Machine-learning estimates, not calculations

cubic ZrMo₂(100) with a cubic DyH₂(111) overlayer | ML-estimated r2SCAN+rVV10 | ideal work of separation: 2.6 J m⁻²
Pm-3m NdZn(110) on Immm Na2PtO2(010) | ML-estimated r2SCAN+rVV10 (remark: this method failed a lab check: work of separation) | ideal work of separation: 1.49 J m⁻²
orthorhombic BaAu₂P₄(011) with a hexagonal InGaO₃(0001) overlayer | ML-estimated r2SCAN+rVV10 | ideal work of separation: 1.27 J m⁻²
tetragonal KN₃(112) with a rhombohedral RbDyO₂(101̄1) overlayer | ML-estimated r2SCAN+rVV10 | ideal work of separation: 0.5 J m⁻²
cubic Rb₂Te(111) with a tetragonal NbAs(101) overlayer | ML-estimated r2SCAN+rVV10 (remark: this method failed a lab check: work of separation) | ideal work of separation: 0.28 J m⁻²
Hf(0001) bonded to B-ended NbB₂(0001) (aluminium diboride structure) | ML-estimated r2SCAN+rVV10 (remark: this method has passed no lab check, and failed one on pairs that react) | ideal work of separation: 7.2 J m⁻²
rhombohedral GeTe(112̄0) with a monoclinic Cu₆Sn₅(001) overlayer | ML-estimated r2SCAN+rVV10 (remark: this method failed a lab check: work of separation) | ideal work of separation: 1.08 J m⁻²
hexagonal SrAs(101̄0) with a cubic SrTl(100) overlayer | ML-estimated r2SCAN+rVV10 (remark: this method failed a lab check: work of separation) | ideal work of separation: 1.15 J m⁻²
tetragonal NbIr(100) with a hexagonal Zr(0001) overlayer | ML-estimated r2SCAN+rVV10 | ideal work of separation: 5.53 J m⁻²
cubic MgCu₂(100) with a cubic Mo₃Ge(111) overlayer | ML-estimated r2SCAN+rVV10 | ideal work of separation: 3.35 J m⁻²
cubic Ni(110) with a tetragonal Sn(100) overlayer | ML-estimated r2SCAN+rVV10 | ideal work of separation: 3.22 J m⁻²
HfO₂(010) [Pbca] with a rhombohedral RhF₃(011̄2) overlayer | ML-estimated r2SCAN+rVV10 | ideal work of separation: 2.41 J m⁻²
cubic Mg₂Si(111) with a tetragonal MnPd(101) overlayer | ML-estimated r2SCAN+rVV10 (remark: this method failed a lab check: work of separation) | ideal work of separation: 2.16 J m⁻²
tetragonal Ga₂Te₅(121) with a cubic VN(100) overlayer | ML-estimated r2SCAN+rVV10 (remark: this method failed a lab check: work of separation) | ideal work of separation: 0.79 J m⁻²
orthorhombic KNbO₃(100) with a cubic MgO(100) overlayer | ML-estimated r2SCAN+rVV10 | ideal work of separation: 0.39 J m⁻²
tetragonal NbP(101) with a tetragonal Hf₃Si₂(111) overlayer | ML-estimated r2SCAN+rVV10 | ideal work of separation: 3.94 J m⁻²
Fm-3m Ir(100) on F-43m BeS(100) | ML-estimated r2SCAN+rVV10 (remark: this method failed a lab check: work of separation) | ideal work of separation: 2.09 J m⁻²
cubic Ca(100) with a tetragonal Nb₄O₅(100) overlayer | ML-estimated r2SCAN+rVV10 | ideal work of separation: 2.71 J m⁻²
tetragonal TiSb₂(110) with a hexagonal BaAg₅(101̄0) overlayer | ML-estimated r2SCAN+rVV10 | ideal work of separation: 1.75 J m⁻²
cubic ScF₃(110) with an orthorhombic SrRuO₃(100) overlayer | ML-estimated r2SCAN+rVV10 (remark: this method failed a lab check: work of separation) | ideal work of separation: 2.06 J m⁻²
trigonal MgCl₂(0001) with a cubic MgPd(100) overlayer | ML-estimated r2SCAN+rVV10 (remark: this method failed a lab check: work of separation) | ideal work of separation: 0.43 J m⁻²
monoclinic BaBiO₃(111) with a cubic CsF(110) overlayer | ML-estimated r2SCAN+rVV10 | ideal work of separation: 0.89 J m⁻²
tetragonal MnPt(001) with a cubic Cu(100) overlayer | ML-estimated r2SCAN+rVV10 | ideal work of separation: 3.46 J m⁻²
cubic Th(100) with a hexagonal La₁₀Si₈O₃(101̄0) overlayer | ML-estimated r2SCAN+rVV10 | ideal work of separation: 1.94 J m⁻²